Note: every value here is a machine-learned estimate of the named method's result; none was calculated or measured. Some random noise has been added.

In ML-predicted HSE06, the neutral complex binding energy associated with the nearest-neighbour configuration of the Ru_Mo substitutional defect and substitutional O on the Se site in ML molybdenum diselenide is about -0.14 eV.
Note that the ML-predicted HSE06 binding energy (positive if they attract) (between neutral defects) for a Nb substitutional neighboring a Co substitutional in diamond cubic elemental silicon is about 2.61 eV.
Applied to the complex formed by an interstitial H atom and an interstitial Ag atom in 3C-GaP, ML-predicted HSE06 gives the pairing energy (> 0 is attractive) for neutral defects as 1.4 eV.
If ML-predicted r2SCAN is used for gold(001) on vanadium carbide (001) with 2/3 ML of Cl where the two meet (remark: not checked against measurements), the resulting film-substrate work of separation (including relaxation, with the impurity remaining on the surface where it is more stable) is 0.54 J m-2.
The ML-predicted r2SCAN prediction for the dopant segregation energy (positive if the dopant prefers the semiconductor interior to every interface site) of interstitial B sitting between the a-TiO$_2$ film and the germanium(100) surface (remark: an idealized interface; a learned potential made the glass) is -5.1 eV.
Our ML-predicted HSE06 estimate of the association energy (> 0 is attractive) for neutral pair from neutral constituents for an aluminum–tungsten defect pair (Al_{Zr}–W_{i}) in ordered Hf0.5Zr0.5O2 (Pc, monoclinic, ordered arrangement of the alloy atoms) is 5.75 eV.
Based on ML-predicted r2SCAN, the segregation energy (minimum dopant energy over interface sites minus its energy within the semiconductor) for Ga on a host lattice site where lead meets silicon(111) (remark: an idealized interface) is estimated at -0.6 eV.
Within the ML-predicted r2SCAN approximation, the interface segregation energy (lowest-energy interface site minus semiconductor bulk site) for an interstitial Cu atom at the plane of contact between nickel disilicide (fluorite type) and SiGe(110) (remark: an idealized interface) takes the value about -1.53 eV.
Modelling the magnesium-titanium pair (Mg_Si–Ti_Si) in zinc blende SiC with ML-predicted HSE06, one finds that the pair binding energy (neutral defects, energy released on pairing) is 0.5 eV.
Within the ML-predicted HSE06 approximation, the pair binding energy (> 0 is attractive) for neutral pair from neutral constituents for a substitutional Pt impurity next to a substitutional Sr impurity in germanium (Ge) takes the value about 1.78 eV.
